Machine-learning estimates for known or invented materials (not calculations)

Formula	Symmetry	Method	Remark	Result
a-Sc<sub>0.7</sub>Ca<sub>0.3</sub>O<sub>1.35</sub> on Ge	-	ML-r2SCAN with hybrid band edges	a learned potential made the glass; this method failed a lab check	conduction-edge offset (barrier for electrons) 2.7 eV
VNiSn8Bi6Sb	Cmmm	ML-r2SCAN, quasi-harmonic to first order	-	r2SCAN-calculated average linear thermal expansivity at T = 300 K 16 10⁻⁶/K
Co contact on GaN (10-10)	-	ML-r²SCAN	-	interfacial energy 2.9 J/m²
tetragonal CaRh<sub>2</sub>GaSi	I4mm	ML-r²SCAN	-	estimated bandgap 0.0 eV
cubic LiCo<sub>7</sub>Ni<sub>14</sub>O<sub>24</sub>	Fm-3m	ML-r²SCAN	-	electron effective mass m* 2.4 m₀
triclinic Ba<sub>2</sub>YGaO<sub>5</sub>	P-1	ML-HSE06	-	optical dielectric constant 3.6
amorphous Y46Si45Al9 oxynitride with 33% N	-	ML-r²SCAN	a learned potential made the glass	estimated band gap (tail states included) 3.5 eV
Sr2Y2Se5	Cmcm	ML-r²SCAN	-	estimated bandgap 1.8 eV